Machine-learning estimates, not calculations

crystal, functional, remark, result
ScSb(100) (Fm3̄m)/Cs₂Se₃(010) (Cmc2₁) interface, estimated r²SCAN+rVV10, this method failed a lab check: work of separation, interface separation energy 0.3 J m⁻²
Sc₃InN(110) (Pm3̄m)/GaP(110) (F4̄3m) interface, estimated r²SCAN+rVV10, this method failed a lab check: work of separation, interface separation energy 1.9 J m⁻²
Rh(111) bonded to CaF₂(111), estimated r²SCAN+rVV10, this method failed a lab check: a work of adhesion's change between two substrates, work of interfacial separation per unit area 0.6 J m⁻²
CuPd(110) bonded to MgAl₂O₄(001), estimated r²SCAN+rVV10, this method failed a lab check: a work of adhesion's change between two substrates, work of interfacial separation per unit area 0.9 J m⁻²
Al(110) (Fm3̄m)/LiH(100) (Fm3̄m) interface, estimated r²SCAN+rVV10, this method failed a lab check: work of separation, interface separation energy 0.5 J m⁻²
Cu₃Au(111) bonded to Mg-terminated MgB₂(0001), estimated r²SCAN+rVV10, "this method has passed no lab check, and failed one on pairs that react", work of interfacial separation per unit area 2.8 J m⁻²
PbTiO₃(100) (P4mm)/KMgF₃(110) (Pm3̄m) interface, estimated r²SCAN+rVV10, -, interface separation energy 1.4 J m⁻²
Cu₂ZnGeS₄(001) (I4̄2m)/HfO₂(100) (Pca2₁) interface, estimated r²SCAN+rVV10, -, interface separation energy 1 J m⁻²
CaTi₂O₄(010) (Cmcm)/Zr₃AlN(010) (Cmcm) interface, estimated r²SCAN+rVV10, -, interface separation energy 3.1 J m⁻²
CoSn₂(101) (I4/mcm)/CuAl(101̄) (C2/m) interface, estimated r²SCAN+rVV10, -, interface separation energy 1.9 J m⁻²
NiSb₂(010) (Pnnm)/LaYO₃(110) (Pnma) interface, estimated r²SCAN+rVV10, this method failed a lab check: work of separation, interface separation energy 0.8 J m⁻²
PtCoO₂(011̄2) (R3̄m)/SiTe₂(0001) (P3̄m1) interface, estimated r²SCAN+rVV10, -, interface separation energy 0.9 J m⁻²